Estimated by a model fitted to DFT

[estimated HSE06] 4H-SiC in P63mc, #186, substitutional Se impurity at the Si site paired with a substitutional B impurity at the C site (remark: shallow levels aren't counted): transition level above valence band (+1/0) = 2.58 eV
[surrogate HSE06] HfO2 in Pca21, #29, Cu at an interstitial site paired with a substitutional C impurity at the O site: binding energy (positive if they attract) (C_O(+4) + Cu_i(+1) → C_O–Cu_i(+5)) = 0.13 eV